Estimated by a model fitted to DFT

{"formula": "B2 TiRe(110)/tetragonal Ta5Si3(110) interface", "xc": "ML-estimated r2SCAN+rVV10", "separation work [J m-2]": 5.27}
{"formula": "P63/mmc Ru(0001) on R-3m RbDyS2(10-14)", "xc": "ML-estimated r2SCAN+rVV10", "remark": "this method failed a lab check: work of separation", "separation work [J m-2]": 1.71}
{"formula": "P-3m1 Ta2C(10-10) on P63/mmc Pt2Si3(0001)", "xc": "ML-estimated r2SCAN+rVV10", "separation work [J m-2]": 4.39}
{"formula": "Fd-3m NdMg2(111) on Im-3m Na(111)", "xc": "ML-estimated r2SCAN+rVV10", "separation work [J m-2]": 1.04}
{"formula": "orthorhombic Sr2Si(001)/monoclinic BiO2(100) interface", "xc": "ML-estimated r2SCAN+rVV10", "separation work [J m-2]": 2.84}
{"formula": "orthorhombic Pd3Te2(021)/cubic LuPd(100) interface", "xc": "ML-estimated r2SCAN+rVV10", "separation work [J m-2]": 3.75}
{"formula": "Pm-3m CuAu3(110) on P-4m2 AlGaAs2(112) [zincblende (110)]", "xc": "ML-estimated r2SCAN+rVV10", "remark": "this method failed a lab check: work of separation", "separation work [J m-2]": 1.75}
{"formula": "cubic HfRu(110)/hexagonal Pd2Si(0001) interface", "xc": "ML-estimated r2SCAN+rVV10", "separation work [J m-2]": 3.76}
{"formula": "P4/mmm BaNb4O6(001) on Pm-3m SrZrO3(100)", "xc": "ML-estimated r2SCAN+rVV10", "remark": "this method failed a lab check: work of separation", "separation work [J m-2]": 2.6}
{"formula": "orthorhombic Cu2SnTe3(101)/monoclinic TaTe2(20-1) interface", "xc": "ML-estimated r2SCAN+rVV10", "separation work [J m-2]": 0.45}
{"formula": "rhombohedral PdCoO2(01-12)/hexagonal ScB2(11-20) interface", "xc": "ML-estimated r2SCAN+rVV10", "separation work [J m-2]": 3.09}
{"formula": "hexagonal Zr5Al3C(0001)/hexagonal LaCu2(10-11) interface", "xc": "ML-estimated r2SCAN+rVV10", "separation work [J m-2]": 2.86}
{"formula": "hexagonal Sm(0001)/cubic Cs2SnCl6(111) interface", "xc": "ML-estimated r2SCAN+rVV10", "remark": "this method failed a lab check: work of separation", "separation work [J m-2]": 1.5}
{"formula": "Sr(001)/PtSi(111) (MnP type) interface", "xc": "ML-estimated r2SCAN+rVV10", "remark": "this method has passed no lab check, and failed one on pairs that react", "ideal work of separation (W_sep) [J m-2]": 2.19}
{"formula": "trigonal Sm2O2Se(01-11)/tetragonal SrS2(100) interface", "xc": "ML-estimated r2SCAN+rVV10", "separation work [J m-2]": 0.76}
{"formula": "P-43n Ag3PO4(100) on Fm-3m RbI(100)", "xc": "ML-estimated r2SCAN+rVV10", "separation work [J m-2]": 0.55}
{"formula": "Nb(110)/BaWO4(101) (scheelite type) interface", "xc": "ML-estimated r2SCAN+rVV10", "remark": "this method failed a lab check: a work of adhesion's change between two substrates", "ideal work of separation (W_sep) [J m-2]": 0.81}
{"formula": "hexagonal NbSe2(0001)/trigonal MgAl2C2(0001) interface", "xc": "ML-estimated r2SCAN+rVV10", "remark": "this method failed a lab check: work of separation", "separation work [J m-2]": 1.42}
{"formula": "R-3c LaAlO3(10-14) on F-43m SiC(110)", "xc": "ML-estimated r2SCAN+rVV10", "separation work [J m-2]": 3.27}
{"formula": "cubic TiC(100)/hexagonal Zn(0001) interface", "xc": "ML-estimated r2SCAN+rVV10", "separation work [J m-2]": 1.73}
{"formula": "cubic NbC(100)/rhombohedral LiPb(10-11) interface", "xc": "ML-estimated r2SCAN+rVV10", "separation work [J m-2]": 1.26}
{"formula": "hexagonal VB2(10-12)/pyrite-type PdSb2(100) interface", "xc": "ML-estimated r2SCAN+rVV10", "separation work [J m-2]": 2.28}
{"formula": "anti-ThCr2Si2-type La2BiO2(101)/hexagonal MoTe2(0001) interface", "xc": "ML-estimated r2SCAN+rVV10", "remark": "this method failed a lab check: work of separation", "separation work [J m-2]": 0.52}
{"formula": "P4/nmm AgLaOS(001) on Fm-3m GeTe(100)", "xc": "ML-estimated r2SCAN+rVV10", "separation work [J m-2]": 0.94}